Estimates for ideal, clean interfaces

Q: What does ML-r2SCAN+rVV10 give for TmAu(100) on top of TiSi2(001) [Fddd]?
A: The work of separation is 2.91 J/m².

Task: estimate the ML-r2SCAN+rVV10 result for Fm-3m Co2FeAl(111) on I4/m Ga2Te5(100) (remark: this method failed a lab check: work of separation).
Answer: work of separation 2.29 J/m²

Q: What does ML-r2SCAN+rVV10 give for Pt2Ge3(100) on top of Ba3Nb2O8(0001) (remark: this method failed a lab check: work of separation)?
A: The work of separation is 0.71 J/m².

Q: What does ML-r2SCAN+rVV10 give for CoGe(100) on top of TlInS2(0001) (remark: this method failed a lab check: work of separation)?
A: The work of separation is 0.78 J/m².